Calculated results with some random noise added

## monoclinic HfO2, Lu_Hf substitutional defect with a single S atom replacing O as its nearest neighbour
approximate HSE06 results
remark: a level of Lu_Hf–S_O may be missing
energy lowering upon pairing, Lu_Hf(-1) + S_O(0) → Lu_Hf–S_O(-1): 0.28 eV